A fitted model's guesses for real and hypothetical materials

Calculations on the point defect Se(Cl) in tetragonal ClLuO₆SnSr₃ (space group No. 82) with ML-HSE06 (remark: further charges may be stable) yield a transition level below conduction band (0/-1) of 3.16 eV.
With ML-r2SCAN with HSE06 band edges, we obtain for the point defect Sn(Sb) in trigonal GdO₉Sb₃ (space group No. 164) (remark: further charges may be stable) a transition level below conduction band (0/-1) of 2.81 eV.
With ML-HSE06, we obtain for Sb vacancy in Zr2Pd2GaSb (space group I-42d) (remark: further charges may be stable) a transition level below conduction band (0/-1) of 0.12 eV.
With ML-DD-RSH-CAM, we obtain for the point defect Eu(Y) in monoclinic Mo₂N₅Y (space group No. 14) (remark: further charges may be stable) a transition level below conduction band (0/-1) of 0.66 eV.
With ML-r2SCAN with HSE06 band edges, we obtain for the point defect Ge(Si) in monoclinic Ag₄S₇Si₂Zn (space group No. 9) (remark: further charges may be stable) a transition level below conduction band (0/-1) of 0.56 eV.
With ML-DD-RSH-CAM, we obtain for Sr on Ca's site in CaGaO(DyO3) (space group Ccc2) (remark: further charges may be stable; 4f levels left out) a transition level below conduction band (0/-1) of 0.30 eV.
With ML-r2SCAN with HSE06 band edges, we obtain for the point defect Cr(Zr) in ferroelectric orthorhombic O₂Zr (remark: further charges may be stable) a transition level below conduction band (0/-1) of 3.74 eV.
With ML-r2SCAN+rVV10 with HSE06 band edges, we obtain for the point defect Vac(Ga) in tetragonal ordered ZnGa₂Se₂.₄S₁.₆ (space group No. 121) (remark: further charges may be stable) a transition level below conduction band (0/-1) of 1.50 eV.
With ML-HSE06, we obtain for the point defect Ge(Sb) in orthorhombic AuNa₂Sb (space group No. 63) (remark: further charges may be stable) a transition level below conduction band (0/-1) of 0.34 eV.
With ML-HSE06, we obtain for the point defect Si(P) in orthorhombic CdP₂ (remark: further charges may be stable) a transition level below conduction band (0/-1) of 1.48 eV.
With ML-r2SCAN with HSE06 band edges, we obtain for the point defect Vac(F) in monoclinic BiCaF₅ (space group No. 15) (remark: further charges may be stable) a transition level below conduction band (0/-1) of 0.90 eV.
Calculations on the point defect Cl(O) in monoclinic Ca₄F₂O₇Si₂ (space group No. 14) with ML-DD-RSH-CAM (remark: further charges may be stable) yield a transition level below conduction band (0/-1) of 1.77 eV.
With ML-DD-RSH-CAM, we obtain for the point defect Hᵢ in monoclinic BRbSe₃ (space group No. 14) (remark: further charges may be stable) a transition level below conduction band (0/-1) of 1.85 eV.
With ML-r2SCAN with HSE06 band edges, we obtain for the point defect Vac(P) in orthorhombic NaPS (space group No. 62) (remark: further charges may be stable) a transition level below conduction band (0/-1) of 1.01 eV.
With ML-r2SCAN with HSE06 band edges, we obtain for the point defect O(F) in rhombohedral BaF₆Ge (space group No. 166) (remark: further charges may be stable) a transition level below conduction band (0/-1) of 4.25 eV.
With ML-r2SCAN with HSE06 band edges, we obtain for the point defect Si(As) in cubic AsB (space group No. 216) (remark: further charges may be stable) a transition level below conduction band (0/-1) of 1.77 eV.
With ML-DD-RSH-CAM, we obtain for the point defect As(S) in orthorhombic AsBaS₃ (space group No. 62) (remark: further charges may be stable) a transition level below conduction band (0/-1) of 1.43 eV.
Calculations on the point defect N(O) in monoclinic F₂O₄Pb₂S (space group No. 15) with ML-r2SCAN with HSE06 band edges (remark: further charges may be stable) yield a transition level below conduction band (0/-1) of 3.73 eV.
Calculations on F on O's site in YMo2SbO9 (space group C2/c) with ML-HSE06 (remark: further charges may be stable) yield a transition level below conduction band (0/-1) of 0.23 eV.
With ML-HSE06, we obtain for the point defect C(P) in monoclinic Ir₃P₇Sn (space group No. 11) (remark: further charges may be stable) a transition level below conduction band (0/-1) of 1.01 eV.
With ML-r2SCAN with HSE06 band edges, we obtain for the point defect Al(Ti) in tetragonal O₇Sr₃Ti₂ (space group No. 139) (remark: further charges may be stable) a transition level below conduction band (0/-1) of 2.78 eV.
With ML-r2SCAN with HSE06 band edges, we obtain for the point defect Vac(Cu) in orthorhombic Cu₂S₄SiZn (space group No. 31) (remark: further charges may be stable) a transition level below conduction band (0/-1) of 2.53 eV.
Calculations on Rh vacancy in Mg2RhZn2P3 (space group P63/mmc) with ML-HSE06 (remark: further charges may be stable) yield a transition level below conduction band (0/-1) of 0.45 eV.
Calculations on the point defect Co(Mg) in orthorhombic B₂C₂Mg (space group No. 64) with ML-r2SCAN with HSE06 band edges (remark: further charges may be stable) yield a transition level below conduction band (0/-1) of 0.43 eV.